Cu₃Ag (I4/mmm, No. 139) was studied in ML-r2SCAN meta-GGA, where its lowest-energy plasmon equals 9 eV. Ca3Fe2O6 (I4/mmm) was studied in ML-r2SCAN+U, where its maximum phonon frequency equals 748 1/cm. La3Ni2Fe2Si4 (P-421m) was studied in ML-r2SCAN meta-GGA, where its density of states at the Fermi level equals 0.59 per eV per atom. Within ML-r2SCAN+rVV10, BAlSb₂ (P4̄m2, No. 115) is found to have an effective mass of holes in the c direction of 0.5 m0. P3Pd2Sn7 (Cmmm) was studied in ML-r2SCAN meta-GGA, where its imaginary part of the interband dielectric function at 1.25 eV equals 36. MgPd3Au3 (P63/m) was studied in ML-r2SCAN meta-GGA, where its average sound speed v_avg equals 2.0 km s⁻¹. CuCd2GaTe4 (I-42m) (at 300 K) was studied in ML-r2SCAN+rVV10, where its frequency below which phonons contribute 50% of κL equals 26 1/cm. LiGe(NH₂)₃ (R3̄m, No. 166) was studied in ML-r2SCAN + spin-orbit coupling, where its valence-band spin-splitting coefficient α equals 0.000 eV Å. Ba₂Be₃Cd₉Te₁₄ (P1̄, No. 2) was studied in ML-r2SCAN+rVV10 shifted to the HSE06 gap, where its absorption threshold for vertical transitions at α = 1 μm⁻¹ equals 2.2 eV. Within ML-r2SCAN meta-GGA, Sc₂Ag₂Al (Pnma, No. 62) is found to have an imaginary part of the interband dielectric function at 1 eV of 40. Pt₄Rh₂Cu₃ (P3̄m1, No. 164) was studied in ML-r2SCAN meta-GGA, where its imaginary part of the interband dielectric function at 0.75 eV equals 88. Y₃PdGe₃Sn₂ (P6̄2m, No. 189) was studied in ML-r2SCAN meta-GGA, where its C33 equals 127 GPa.